Surrogate-model predictions (not calculations):

According to ML-r²SCAN+U+rVV10, V2IBr5 (P1) has a hole effective mass of 5.7 m0. According to ML-r2SCAN, rhombohedral O6 Pd1 Ra4 (R-3c) has a hole effective mass of 2.09 m0. At the ML-r²SCAN+rVV10 level, tetragonal Cl10 N1 Rb3 Ta2 (I4/mmm) shows a hole effective mass of 3.08 m0. At the ML-r2SCAN level, orthorhombic Be1 O3 Sn1 (Pnma) shows a hole effective mass of 2.39 m0. At the ML-r2SCAN level, triclinic B1 Cd1 Na1 Se3 (P-1) shows a hole effective mass of 1.21 m0. At the ML-r²SCAN+rVV10 level, C6H4Cl2AgS2 (P21/c) shows a hole effective mass of 3.8 m0. According to ML-r²SCAN+rVV10, orthorhombic arsenic pentasulfide (Fdd2) has a hole effective mass of 2.93 m0. At the ML-r2SCAN level, monoclinic F8 K1 Tl2 (C2/m) shows a hole effective mass of 5.2 m0.